(001) Zr2BC2 surface (I4/mmm) by ML-RPBE -> adsorption energy of H by RPBE -0.05 eV
a-TiTaLaOx (Ti:Ta:La = 77:17:6) by ML-DFT (r2SCAN) (remark: a learned potential made the glass) -> static dielectric constant 29.1